Surrogate-model predictions (not first-principles results):

Calculations on the Si0.1875Ge0.8125/Si0.75Ge0.25 heterojunction on a (001) Si0.75Ge0.25 substrate with ML-HSE06+SOC yield an estimated energy gap of the first layer of 0.69 eV.

With ML-DFT-r2SCAN, we obtain for monoclinic Ba6As2N (P2_1/c, monoclinic) an elastic stiffness constant C33 of 41 GPa.